Task: estimate the ML-r²SCAN+U result for FeCrO3 [R-3] (remark: without LO-TO splitting).
Answer: highest Γ-point phonon frequency 661 1/cm

Task: estimate the ML-r²SCAN+rVV10 result for Zr2Ru4YGe [P4/mmm].
Answer: B$_{0}$ 190 GPa

Q: What does ML-DFT-r2SCAN give for AsLiMgS$_{4}$ [Pna2$_{1}$]?
A: The electronic part of the relative permittivity (ε$_{el}$) is 4.53.

Q: What does ML-DFT-r2SCAN give for a (0001)-oriented AuCTi$_{2}$ surface [R$\bar{3}$m]?
A: The E$_{vac}$ − E$_{F}$ is 4.13 eV.